Learned estimates of DFT results for materials that may not exist (not simulated directly).

compound	symmetry	theory	mean sound speed [km/s]
Ag3Mg2PtO6	C2/m	ML-DFT (r2SCAN)	2.62
trigonal Y-In-Cu-Sn compound Y2InCu3Sn5	P3m1	ML-DFT (r2SCAN)	2.34
monoclinic yttrium rhodium silicide Y2RhSi2	C2/m	ML-DFT (r2SCAN)	3.88
orthorhombic CrPSe	Pnma	ML-DFT (r2SCAN)	3.95
monoclinic LiBaSbGeS4	C2	ML-r2SCAN+rVV10	2.18
Nd3MnAlS7	P63	ML-DFT (r2SCAN)	2.96
orthorhombic beryllium vanadium nitride Be2VN3	Cmc2_1	ML-DFT (r2SCAN)	6.22
tetragonal lanthanum nickel selenide La3NiSe2	I4/mmm	ML-r2SCAN+rVV10	2.43
Mn8NiAg10Pt	I4/mmm	ML-DFT (r2SCAN)	2.35
MnCuAuNi	F-43m	ML-DFT (r2SCAN)	2.27
V11Ge8	Pnma	ML-DFT (r2SCAN)	4.18
orthorhombic sodium chromium tin selenide NaCrSnSe4	Imma	ML-DFT (r2SCAN)	2.12
tetragonal Cu2CaBa2Tl2Se8	I4/mmm	ML-DFT (r2SCAN)	1.92
cubic calcium lanthanum nickel arsenide CaLaNi2As2	Pm-3	ML-DFT (r2SCAN)	2.89
Ni3VSeS3	R3m	ML-DFT (r2SCAN)	2.67
monoclinic yttrium scandium selenide Y4Sc3Se8	C2/m	ML-DFT (r2SCAN)	3.27